TeSe₂ in R-3m, #166, H interstitial by ML-r2SCAN+rVV10 with HSE06 band edges (remark: further charges may be stable) => (+1/0) charge transition level above the VBM 0.36 eV
(10-10) Rh₅Si₃ surface in R-3m, #166 by ML-r²SCAN => WF 4.77 eV
(10-1) Pd₅Ca₃ surface in C2/c, #15 by ML-r²SCAN => WF 3.17 eV
(10-10) Hf₂CSb surface in P6₃/mmc, #194 by ML-BEEF-vdW, on RPBE's structures => OOH adsorption energy (BEEF-vdW) 2.04 eV
ordered RuSb₀.₅P₀.₅ in Pmmn, #59 by ML-r²SCAN => unscreened plasma frequency 3.50 eV
(211) Y₃Nb₄Pt₅Rh₂ surface in Imma, #74 by ML-r²SCAN => WF 3.89 eV
β-Ga₁.₂₅Al₀.₇₅O₃/β-AlGaO₃ heterojunction, coherently strained to (010)-oriented β-Ga₂O₃ by an ML model of a dielectric-dependent hybrid + SOC (remark: this method failed a lab check) => valence band offset E_v(β-Al₀.₇₅Ga₁.₂₅O₃) − E_v(β-AlGaO₃) 0.03 eV
BeGa₂SnN₄ in Cm, #8 by ML-G0W0 with spin-orbit coupling => estimated band gap 2.90 eV
HfSrOx glass (Hf:Sr = 63:37) by ML-r2SCAN with HSE06's shift (remark: a learned potential made the glass; this method failed a lab check) => estimated Tauc gap 5.47 eV
ordered La₃In₀.₈Al₀.₂ in P4/mmm, #123 by ML-r²SCAN => compression modulus 36.0 GPa
Pnnm RuSb2(101) on P212121 GeF2(011) by ML-r2SCAN+rVV10 with HSE06 band edges => valence band offset E_v(RuSb₂) − E_v(GeF₂) 2.36 eV
Na₂MnWO₆ in R3, #146 by ML-r2SCAN+U => shear modulus 65 GPa
(010) TeSO surface in P-1, #2 by ML-r²SCAN => ionisation energy 5.63 eV
C₂₆H₃₈N₆Ni in C2/m, #12 by ML-r2SCAN+rVV10 => electron effective mass 9.8 m₀
Se4H12N2O10S2Cu2 in P21/c, (011) surface, from the bulk band edges by ML-HSE06 => ionisation energy 6.21 eV
amorphous Mo75Hf18C7 by ML-r²SCAN (remark: a learned potential made the glass) => E_form 0.19 eV atom⁻¹